Estimates for ideal, clean interfaces

formula & method & W$_{sep}$ [J/m2] \\
\hline
hexagonal WB$_{2}$ (0001) with a B2 ErMg (111) overlayer & estimated r2SCAN+rVV10 & 4.3 \\